Surrogate-model predictions for real and hypothetical materials (not calculations).

| formula | space group | method | ε2^inter(3 eV) |
|---|---|---|---|
| Mg3Au4Ga4 | Immm | ML-r²SCAN | 10.8 |
| Bi1 Ca3 La1 | Pbcn, no. 60 | ML-r²SCAN | 7.61 |
| As1 P2 Rh7 | Cm, no. 8 | ML-r²SCAN | 15.0 |
| Al1 Cu4 Se4 | I-42m, no. 121 | ML-r²SCAN | 1.83 |
| Ag1 Au1 Ba4 Ru2 | R-3m, no. 166 | ML-r²SCAN | 9.8 |
| Ag2 Sr1 Zn6 | P6/mmm, no. 191 | ML-r²SCAN | 7.9 |
| B2 Ga1 Mo2 W5 | P4/mbm, no. 127 | ML-r²SCAN | 19.6 |
| Ba4SrSb3O12 | Im-3m | ML-r²SCAN | 0.401 |
| HfNi15Cu14H16 | P4 | ML-r²SCAN | 9.5 |
| EuNpO4 | R-3m | ML-r2SCAN+U | 1.95 |
| Ca2 Ni9 Zn1 | R-3m, no. 166 | ML-r²SCAN | 9.8 |
| Ge8 Mg4 Sr1 | I4/mmm, no. 139 | ML-r²SCAN | 16.7 |
| In3 S1 Te2 | Imm2, no. 44 | ML-r²SCAN | 10.1 |
| Cu1 Pt2 Ti1 | Pmmn, no. 59 | ML-r²SCAN | 22.4 |
| Hf5Mn4Ru | P4/mmm | ML-r²SCAN | 16.6 |
| YFe2As2C | I4/mmm | ML-r²SCAN | 12.6 |